Surrogate-model predictions for materials that may not exist

We ran ML-DFT (r2SCAN) on ZnCoFe10 (Pmmm) and found that its bulk modulus is 165 GPa.
We ran ML-DFT (r2SCAN) on Mo2VYC4 (R-3m) and found that its bulk modulus is 267 GPa.